Estimates for ideal, clean interfaces

[estimated r²SCAN+rVV10] B13C2(01-15) (R-3m)/VB(010) (Cmcm): W_sep = 4.8 J/m^2
[estimated r²SCAN+rVV10] TiSi2(010) (Cmcm)/CoAsS(010) (Pca21) (remark: this method failed a lab check: work of separation): W_sep = 2.39 J/m^2
[estimated r²SCAN+rVV10] P63/mmc Zr(0001) on Pnma SrNbO3(010): W_sep = 2.92 J/m^2
[estimated r²SCAN+rVV10] Al(100) (Fm-3m)/PtGeSe(100) (Pca21) (remark: this method failed a lab check: work of separation): W_sep = 1.67 J/m^2
[estimated r²SCAN+rVV10] TiSi(001) (Pnma)/Pd2Si(0001) (P-62m): W_sep = 3.06 J/m^2
[estimated r²SCAN+rVV10] Im-3m Mo(100) on R-3m RbLaO2(0001) (remark: this method failed a lab check: work of separation): W_sep = 0.33 J/m^2
[estimated r²SCAN+rVV10] Sr(10-11) (P63/mmc)/V(100) (Im-3m): W_sep = 1.4 J/m^2
[estimated r²SCAN+rVV10] Ba3SnO(110) (Pm-3m)/Sb2Te3(0001) (R-3m) (remark: this method failed a lab check: work of separation): W_sep = 0.82 J/m^2
[estimated r²SCAN+rVV10] TaSb2(20-1) (C2/m)/NaF(100) (Fm-3m) (remark: this method failed a lab check: work of separation): W_sep = 0.24 J/m^2
[estimated r²SCAN+rVV10] Mo3Si(111) (Pm-3n)/W2C(101) (Pbcn): W_sep = 5.32 J/m^2
[estimated r²SCAN+rVV10] Sm(0001) (P63/mmc)/SiB3(110) (Imma) (remark: this method failed a lab check: work of separation): W_sep = 3.32 J/m^2
[estimated r²SCAN+rVV10] P21/m HfSe3(001) on I4mm BaSrTi2O6(110) [perovskite (100)]: W_sep = 0.49 J/m^2
[estimated r²SCAN+rVV10] Imma Zn2SnO4(001) [spinel (100)] on Fm-3m SrSe(100): W_sep = 1.13 J/m^2
[estimated r²SCAN+rVV10] Ir(001) coating on VN(001) (remark: this method has passed no lab check, and failed one on pairs that react): W_sep = 3.21 J/m^2
[estimated r²SCAN+rVV10] Ca(001) on Ti2N(101) (anti-rutile structure) (remark: this method has passed no lab check, and failed one on pairs that react): W_sep = 1.8 J/m^2
[estimated r²SCAN+rVV10] W(100) (Im-3m)/RuO2(110) (P42/mnm): W_sep = 5.27 J/m^2